Machine-learning estimates, not calculations

formula; symmetry; system; theory; result
zinc-blende SiC; -; (Ti_Si + Bi_C) complex; surrogate DFT-HSE06; binding energy (positive if they attract) (Bi_C(+2) + Ti_Si(0) → Bi_C–Ti_Si(+2)) 0.69 eV
hafnium oxide (HfO2); Pca2_1, #29; (W_Hf + Ta_Hf) complex; estimated DFT-HSE06; binding energy (positive if they attract) (between neutral defects) 0.24 eV
α-GaN; -; (Y_Ga + F_N) complex; ML-predicted DFT-HSE06; binding energy (positive if they attract) (F_N(+2) + Y_Ga(0) → F_N–Y_Ga(+2)) 0.51 eV